Compound & Symmetry & Case & Functional & Remark & (0/-) charge transition level above the VBM [eV] \\
\hline
Sr$_{3}$GaN$_{3}$ & No. 176 & Li$_{\mathrm{Sr}}$ & ML-HSE & further charges may be stable & 0.51 \\
SrTaCu$_{2}$As$_{3}$ & No. 14 & As$_{\mathrm{Sr}}$ & ML-DD-RSH-CAM & further charges may be stable & 0.25 \\
K$_{2}$Sb$_{4}$S$_{7}$ & No. 15 & F$_{\mathrm{S}}$ & ML-HSE & further charges may be stable & 1.64 \\
beryllium selenide & No. 136 & Li$_{\mathrm{Be}}$ & ML-HSE & further charges may be stable & 0.35 \\
Zn$_{2}$GeSe$_{4}$ & No. 62 & Se$_{\mathrm{Ge}}$ & ML-r2SCAN with HSE06 band edges & further charges may be stable & 1.59 \\
Rb2PbF6 & Fm-3m & F vacancy & ML-HSE & further charges may be stable & 4.71 \\
BaY$_{2}$SnSe$_{6}$ & No. 46 & Sn$_{\mathrm{i}}$ & ML-r2SCAN+rVV10 with HSE06 band edges & further charges may be stable & 1.57 \\
MgIn2GeAs4 & I-42m & B on As's site & ML-DD-RSH-CAM & further charges may be stable & 0.27 \\
BaGa$_{2}$Si$_{2}$O$_{8}$ & No. 15 & F$_{\mathrm{O}}$ & ML-DD-RSH-CAM & further charges may be stable & 6.76 \\
chalcopyrite MgGeSb$_{2}$ & - & Li$_{\mathrm{Mg}}$ & ML-DD-RSH-CAM & further charges may be stable & 0.00 \\
Zn2GeSiN4 & I-4 & Ni on Zn's site & ML-r2SCAN with HSE06 band edges & further charges may be stable & 3.33 \\
ordered GaAs$_{0.875}$P$_{0.125}$ & No. 216 & N$_{\mathrm{P}}$ & ML-HSE & further charges may be stable & 1.44 \\
scandium vanadate & No. 141 & Sb$_{\mathrm{V}}$ & ML-HSE & further charges may be stable & 4.11 \\
Ba$_{5}$Si$_{2}$N$_{6}$ & No. 19 & N$_{\mathrm{i}}$ & ML-HSE & further charges may be stable & 1.55 \\
PbSe & Fm-3m & Tl on Pb's site & ML-HSE & further charges may be stable & 0.00 \\
K$_{3}$CuSn$_{4}$ & No. 6 & V$_{\mathrm{Cu}}$ & ML-r2SCAN with HSE06 band edges & further charges may be stable & 0.30 \\
Ag$_{3}$NbS$_{4}$ & No. 215 & Ni$_{\mathrm{Nb}}$ & ML-r2SCAN+rVV10 with HSE06 band edges & further charges may be stable & 0.98 \\
Lu2WO6 & P212121 & N on O's site & ML-HSE & further charges may be stable & 2.16 \\
ZnZrO3 & R3c & Zr on Zn's site & ML-HSE & further charges may be stable & 4.88 \\
BaNi$_{2}$S$_{4}$ & No. 11 & Bi$_{\mathrm{S}}$ & ML-r2SCAN with HSE06 band edges & further charges may be stable & 1.18 \\
Ba7Hf(GaO3)6 & R-3 & O vacancy & ML-HSE & further charges may be stable & 4.94 \\
ordered SrTe$_{0.5}$Se$_{0.5}$ & No. 160 & Se$_{\mathrm{i}}$ & ML-r2SCAN+rVV10 with HSE06 band edges & further charges may be stable & 1.84 \\
Na$_{2}$GaBS$_{4}$ & No. 82 & V$_{\mathrm{Na}}$ & ML-r2SCAN with HSE06 band edges & further charges may be stable & 0.63 \\
TlPt$_{2}$Se$_{3}$ & No. 164 & C$_{\mathrm{Se}}$ & ML-r2SCAN with HSE06 band edges & further charges may be stable & 0.77 \\